Neural-network predictions for materials that may not exist:

With ML-HSE06, we obtain for CuTl2F9 (C2) a clamped-ion dielectric permittivity ε(∞) of 3.1.

Calculations on Cs2MnSe2 (Ibam) with ML-HSE06 yield a clamped-ion dielectric permittivity ε(∞) of 3.9.

With ML-HSE06, we obtain for KPt2Se3 (R-3m) a clamped-ion dielectric permittivity ε(∞) of 8.

Calculations on Sr2MgSO6 (C2/m) with ML-r²SCAN yield a clamped-ion dielectric permittivity ε(∞) of 3.3.

With ML-r²SCAN, we obtain for Mg2ZnS3 (Cmc21) an ε_elec from r2SCAN of 4.2.

Calculations on LiY(BH4)4 (Imma) with ML-r²SCAN yield a clamped-ion dielectric permittivity ε(∞) of 2.5.

With ML-r²SCAN and HSE06, we obtain for LaTa2NbN6 (P41212) a clamped-ion dielectric permittivity ε(∞) of 10.

Calculations on TaO(PO4) (Cc) with ML-r²SCAN yield a clamped-ion dielectric permittivity ε(∞) of 3.5.

With ML-r²SCAN, we obtain for KBaSb (P63/mmc) an ε_elec from r2SCAN of 7.8.

Calculations on Sm3ScO6 (R-3) with ML-HSE06 yield a clamped-ion dielectric permittivity ε(∞) of 3.7.

With ML-HSE06, we obtain for LiAg2NbSe4 (P-42m) a clamped-ion dielectric permittivity ε(∞) of 4.6.

With ML-r²SCAN, we obtain for YGaN2 (Pmc21) an ε_elec from r2SCAN of 6.2.